| compound | space group | case | functional | work function [eV] |
|---|---|---|---|---|
| Ba3AgPb3(10-1) slab | C2/m | - | ML-r2SCAN | 2.58 |
| La3ReC4(001) slab | Immm | - | ML-r2SCAN | 2.09 |
| ZrIrSn(013) slab | Pnma | - | ML-r2SCAN | 4.12 |
| Rh2Ge(001) slab | Pnma | - | ML-r2SCAN | 4.66 |
| Sr2CuSbP(010) slab | Cmc2_1 | - | ML-r2SCAN+rVV10 | 2.70 |
| ThHfC2(10-17) slab | R-3m | - | ML-r2SCAN | 2.59 |
| FeIr2O6(110) slab | P4_2/mnm | - | ML-r2SCAN | 6.23 |
| La5Pb2As | Pbam | (100) surface | ML-r2SCAN+rVV10 | 2.59 |